NiHf3S6 (space group P21/m, #11), (001) surface by ML-r²SCAN+rVV10 → specific surface energy 0.6 J/m²
HfNiSi (space group Pnma, #62), Ni_Si–Si_Ni double antisite, charge: 0 by ML-DFT (r2SCAN) → site-exchange energy for two neighboring atoms 2.7 eV
Ba3Nb2S8 (space group P21/c), Rb on Ba's site, in the growth that favours it most by ML-r²SCAN+rVV10 with HSE06 band edges (remark: further charges may be stable) → defect formation energy at mid-gap 0.3 eV
amorphous SiO2–SrO–La2O3 (58 mol% SiO2, 38.3 mol% SrO, 3.6 mol% La2O3) by ML-hybrid DFT (HSE06) (remark: a learned potential made the glass) → estimated band gap Eg including band-tail states 5.5 eV
NaOSeN (space group R3m, #160) by ML-DFT (r2SCAN) → E_f -0.6 eV atom⁻¹
Nb4MnC4 (space group I4/m, #87), (310) surface by ML-DFT (r2SCAN) → specific surface energy 1.9 J/m²
Gd5Sn3 (space group P63/mcm), (0001) surface by ML-DFT (r2SCAN) → specific surface energy 1.0 J/m²
HfN deposited on 6H-SiC(0001) by ML-DFT (r2SCAN) → interface energy E_int 0.7 J/m²
Bi4As2S3 (space group P-3m1, #164) by ML-r²SCAN, over all directions → electron effective mass 0.18 m0
Nb2Ge6Cl (2L) by ML-r²SCAN+rVV10 (remark: this method failed a lab check) → work of adhesion (Wad) 0.40 J/m²
Rh(001) on Li2SiO3(100) (lithium metasilicate structure) by ML-r²SCAN+rVV10 with HSE06 band edges → electron barrier height 3.4 eV
Cd(VO)2(SO4)2 (space group Fdd2, #43), cadmium vacancy hopping, ion charge: 2, path: the easiest by ML-r²SCAN+U on a learned potential's paths → migration energy barrier 2.7 eV
K2BiNbO6 (space group R3, #146) by ML-DFT (r2SCAN) → G 29 GPa
Zn0.125Mg0.875S0.8125Te0.1875–In0.0625Al0.9375As0.125P0.875 heterointerface on a (110) InP substrate by ML-HSE06 + SOC (remark: this method failed a lab check) → conduction-band edge of In0.0625Al0.9375As0.125P0.875 above that of Zn0.125Mg0.875S0.8125Te0.1875 -0.4 eV
VSe2/monolayer MoTe2 by ML-r²SCAN+rVV10 → unrelaxed interfacial cleavage energy 0.3 J/m²
Pd2Ni11Zn7 (space group I4/mmm, #139), (001) surface by ML-DFT (r2SCAN) → electron work function 4.5 eV
Cr (space group Fm-3m), dilute Y solute by ML-DFT (r2SCAN) → enthalpy of solution from the pure element 3.2 eV
amorphous As32Te21Se14S33 (at.%) by ML-hybrid DFT (HSE06) (remark: a learned potential made the glass) → estimated energy gap excluding band tails 2.0 eV
TiMnPt2 (space group I4/mmm, #139), (112) surface by ML-RPBE → RPBE adsorption energy of O -0.9 eV
wurtzite-stannite Cu2MgSiS4, carbon interstitial by an ML model of the study of a defect (r²SCAN, against HSE06's band edges) (remark: further charges may be stable) → ΔEf of the defect at midgap under optimal growth conditions for its formation 3.9 eV
Ba2Au4ZnGe3 (space group P-4m2, #115) by ML-DFT (r2SCAN) → free-carrier plasma frequency 4.2 eV
tetragonal LuPO4(100)/orthorhombic GeS(100) heterostructure by ML-r²SCAN+rVV10 with HSE06 band edges → valence-band edge of LuPO4 above that of GeS -3.8 eV
Rh (space group Fm-3m), dilute Al solute by ML-DFT (r2SCAN) → enthalpy of solution from the pure element -2.0 eV
Hf4PSe5 (space group C2/m, #12), (20-1) surface by ML-RPBE → RPBE adsorption energy of O -0.7 eV